Surrogate-model predictions

{"compound": "2H-WSe₂", "system": "C_Se-Zn_W complex", "method": "ML-predicted hybrid DFT (HSE06)", "remark": "shallow levels aren't counted", "charge-state transition level (0/−1) referenced to the VBM [eV]": 0.52}
{"compound": "monoclinic ZrO₂", "system": "Ca_Zr-S_O complex", "method": "ML-predicted hybrid DFT (HSE06)", "remark": "shallow levels aren't counted", "charge-state transition level (+6/+4) under the CBM [eV]": 4.77}
{"compound": "zinc-blende SiGe", "system": "Nb_Ge-Vac_Ge complex, an ordered alloy", "method": "ML-estimated hybrid DFT (HSE06)", "association energy ((Nb_Ge-Vac_Ge)⁺¹ formed from Nb_Ge⁺¹ + Vac_Ge⁰, energy released on pairing) [eV]": 0.52}
{"compound": "Al2O3", "space_group": "C2/m", "system": "Nb migration by the vacancy mechanism, θ-phase, on Al's site, paired with a vacancy of Al, charge -1", "method": "ML-predicted DFT (r2SCAN)", "migration barrier [eV]": 2.78}
{"compound": "diamond cubic Si", "system": "Au_Si-Clᵢ complex", "method": "ML-predicted hybrid DFT (HSE06)", "remark": "shallow levels aren't counted", "charge-state transition level (+1/0) under the CBM [eV]": 0.86}
{"compound": "wurtzite BeO", "space_group": "P63mc", "system": "Ca on Be's site next to P on Be's site", "method": "surrogate hybrid DFT (HSE06)", "association energy (neutral defects, energy released on pairing) [eV]": 0.51}
{"compound": "bixbyite In₂O₃", "system": "As_O-S_O complex", "method": "surrogate hybrid DFT (HSE06)", "remark": "shallow levels aren't counted", "charge-state transition level (+7/+5) referenced to the VBM [eV]": 0.51}
{"compound": "La2O3", "space_group": "P-3m1", "system": "Br migration by the interstitial mechanism, hexagonal, charge -1", "method": "surrogate DFT (r2SCAN)", "migration barrier [eV]": 0.92}
{"compound": "rhombohedral LiTaO₃", "space_group": "R3c", "system": "migration of the Co interstitial, charge state +1", "method": "surrogate DFT (r2SCAN)", "migration barrier [eV]": 1.18}
{"compound": "zinc-blende GaP", "space_group": "F4̄3m", "system": "migration of the Be interstitial, charge state 0", "method": "surrogate DFT (r2SCAN)", "migration barrier [eV]": 0.82}
{"compound": "C-type Y₂O₃", "system": "Sn_Y-Zn_Y complex", "method": "surrogate hybrid DFT (HSE06)", "association energy (Fermi level in the middle of the gap, energy released on pairing) [eV]": 0.59}
{"compound": "wurtzite GaN", "space_group": "P6₃mc", "system": "Mn_Ga-Naᵢ complex", "method": "ML-hybrid DFT (HSE06)", "association energy (Fermi level at the valence band maximum, energy released on pairing) [eV]": -0.66}